Rough figures, taken from calculations and perturbed at random

Q: What does approximate HSE06 give for F occupying one O site and Nb on the Hf sublattice on neighbouring sites in monoclinic HfO2 (space group P21/c) (remark: some electrons of F_O–Nb_Hf(-3) may be the host's own)?
A: The binding energy when E_F lies at the conduction band's bottom is 0.31 eV.